These calculated values have been blurred a little, so none is exact

Calculations on one F atom in an interstitial position adjacent to one Mn atom in place of a host Ga atom in wurtzite GaN with approximate HSE06 (remark: Mn_Ga–F_i can rearrange into a lower defect; F_i can rearrange into a lower defect) yield a binding energy (positive if they attract) (between neutral defects) of 1.76 eV.

Calculations on the 1NN complex of the Mg-on-Cu substitution with a single Cl atom replacing O in cuprite Cu2O with approximate HSE06 (remark: Cl_O–Mg_Cu(0) can rearrange into a lower defect; Cl_O–Mg_Cu can rearrange into a lower defect; the host may rearrange around Cl_O(-1)) yield a binding energy (positive if they attract) (Cl_O(-1) + Mg_Cu(+1) → Cl_O–Mg_Cu(0)) of 0.93 eV.

Calculations on sulfur replacing a nitrogen atom beside substitutional germanium on the aluminum sublattice in wurtzite AlN (space group P63mc) with approximate HSE06 yield a binding energy of the neutral pair of 2.29 eV.

With approximate HSE06, we obtain for F at a site normally held by O next to C on the O sublattice in HfO2 (space group Pca21) an energy lowering upon pairing, C_O(0) + F_O(+1) → C_O–F_O(+1) of -0.16 eV.

With approximate HSE06, we obtain for substitutional Ge on the Al site immediately neighbouring the Zn_Al substitutional defect in α-Al2O3 a binding energy for Ge_Al(+1) + Zn_Al(0) → Ge_Al–Zn_Al(+1) of 0.36 eV.

Calculations on an Y_Hf substitution next to yttrium substituting for zirconium in Hf0.5Zr0.5O2 in hafnia's polar orthorhombic form, with Hf and Zr in alternate (001) planes with approximate HSE06 (remark: the host may rearrange around Y_Hf–Y_Zr(+2); the host may rearrange around Y_Hf(+1); the host may rearrange around Y_Zr(+1)) yield a binding energy (positive if they attract) (Y_Hf(+1) + Y_Zr(+1) → Y_Hf–Y_Zr(+2)) of -0.25 eV.

With approximate HSE06, we obtain for Hf replacing a La atom paired with an extra, interstitial O atom in hexagonal La2O3 an energy lowering upon pairing, Hf_La(+1) + O_i(0) → Hf_La–O_i(+1) of 0.42 eV.

With approximate HSE06, we obtain for Ta on Zr's site next to a vacancy of O in monoclinic ZrO2 (space group P21/c) a stabilization energy of the pair in Ta_Zr(+1) + v_O(+1) → Ta_Zr–v_O(+2) of 0.36 eV.

Calculations on the As monovacancy and the B-on-Ga substitution on neighbouring sites in zinc-blende GaAs (space group F-43m) with approximate HSE06 (remark: B_Ga–v_As can rearrange into a lower defect; v_As can rearrange into a lower defect) yield a neutral binding energy of -0.05 eV.

With approximate HSE06, we obtain for boron at a silicon site paired with a hydrogen atom at an interstitial site in α-quartz SiO2 a binding energy with the Fermi level at the valence band's top of 0.21 eV.

With approximate HSE06, we obtain for the nearest-neighbour pair of a single C atom replacing O and a vacancy on the O sublattice in bixbyite In2O3 a binding energy, neutral complex from neutral partners of 1.42 eV.

With approximate HSE06, we obtain for the Mg_Si-Mg_Si complex in 4H-SiC (remark: Mg_Si–Mg_Si can rearrange into a lower defect) a binding energy of the 0 complex of -0.24 eV.

Calculations on O on the As sublattice immediately neighbouring a vacancy left by a missing Al atom in zinc-blende AlAs (space group F-43m) with approximate HSE06 (remark: v_Al can rearrange into a lower defect) yield a pair binding energy (O_As(+1) + v_Al(-3) → O_As–v_Al(-2)) of 2.69 eV.

With approximate HSE06, we obtain for a nearest-neighbor pair of substitutional Sc on the Mg sublattice and Li substituting for Mg in MgO (space group Fm-3m) a reaction energy gain for Li_Mg(0) + Sc_Mg(+1) → Li_Mg–Sc_Mg(+1) of 0.08 eV.

With approximate HSE06, we obtain for C substituting for P adjacent to the V_In defect in zinc-blende InP (remark: C_P–v_In(+1) can rearrange into a lower defect; C_P–v_In can rearrange into a lower defect; v_In(0) can rearrange into a lower defect; the host may rearrange around v_In(0); v_In can rearrange into a lower defect) a complex binding energy for total charge +1 of 2.05 eV.

With approximate HSE06, we obtain for B on Si's site next to interstitial H in hafnon, HfSiO4 a binding energy (positive if they attract) (between neutral defects) of 6.39 eV.